Estimates, from a fitted model

ML-estimated bulk modulus [GPa]:
NdSeCl: 65
SrZn(SiO3)2: 99
scandium iridium oxide Sc2Ir2O7: 222
InAsO3.85N0.15: 86
vanadium silver sulfide V3Ag7S11: 25.1
KTe3BrO9: 50.0
intermetallic Fe7Nb6: 218
ytterbium hafnium sulfide Yb2HfS5: 79
tantalum zirconium sulfide Ta2Zr2S9 (C222_1): 35.3
H4IrO4: 39.6
K8N2Te: 16.6
MnB2O4: 193
bromine monofluoride: 9.6
Nd2Se2O: 81
NbSe2F: 32.4
intermetallic Li5Ga2 (Ibam): 28.2
NaInSc4O8: 155
lithium ytterbium antimonide Li3YbSb2: 39.9
intermetallic SnInRh2: 167
RbEu(CoAs)4: 46.9
In2Ge3O6: 72
Ca3S2(GeO4)3: 73
intermetallic Ta1.99Rh1.01: 235
intermetallic NbMo2: 248